Machine-learning estimates, not calculations

3C-silicon carbide, migration of the Ta interstitial, q=+2; ML-estimated HSE06; migration barrier: 1.85 eV